Output of a DFT surrogate for real and hypothetical materials (not simulated directly)

[ML-HSE06] BaMgF4 (Cmc21), S on F's site (remark: further charges may be stable): (0/-1) charge transition level above the VBM = 4.52 eV